Formula	Space group	Functional	B/G
Sc(NO4)F	C2/c, monoclinic	ML-r²SCAN+U	2.21
BaMn4Se8	R-3m, rhombohedral	ML-r²SCAN+rVV10	2.61